Estimates, from a fitted model

For each compound: ML-estimated characteristic Debye temperature [kelvins]; ML-estimated atomic volume [Å^3]
CeNPt₂Zr₂: 264 17.87
LuPr₀.₄Ge₀.₆O: 312 18.33
Al₁₁Fe₅: 586 13.24
Cr(WO₄)₂: 360 14.60
Ti₃Rh₀.₉Pd₀.₁: 304 15.78
Mg₀.₉₅Al₀.₀₅: 397 22.9
SmIr: 202 20.9
Ba₀.₈₉Rh₃.₉₅Pt₀.₀₅P₁₂: 472 16.14
Sm0.74Nd0.26ScO3: 514 12.89
Tc₂Ir: 461 14.21
YbCoGe: 267 17.18
YCoB₅Te₁₀: 205 24.9
Ba2SiTe4: 143 36.8
W₀.₃₄Mo₀.₆₆C (P-6m2): 730 10.29
NaNdPbWO₆: 314 14.06
Cr2GeSb: 308 17.03
Sr2MnP2 (Ibam): 295 25.4
Tb₅O₃: 297 18.61
LaFe₂C₂: 442 13.28
Hf₂Fe₀.₄₂Ni₀.₅₈: 197 18.18
Mn₃Fe: 426 12.17
Ag₃Ga₃Sb₂Se₉: 177 25.5
Cr₀.₈₂Fe₀.₁₈: 557 11.95
Ba₂YbHP₂O₉: 365 13.88
Lu₂Mo₂C₃: 420 13.90
V₄Ga₂₀As: 304 16.96
Rh₂As: 334 14.65
SmPdCl: 214 23.5
KYV2O6: 545 11.74
NdOs₄S₁₂: 304 18.36
Fe₀.₀₆₂₅Co₁.₁₈₇₅Ge: 410 12.80
HoLiS₂ (R-3m): 312 20.4